Rough figures, taken from calculations and perturbed at random

m-hafnium oxide, C-for-O substitution complexed with a Si-for-Hf substitution by approximate HSE06 => transition level below conduction band (+4/+3) 3.35 eV
α-quartz SiO2 (P3221), interstitial H next to interstitial O by approximate HSE06 => binding energy (positive if they attract) (between neutral defects) 4.02 eV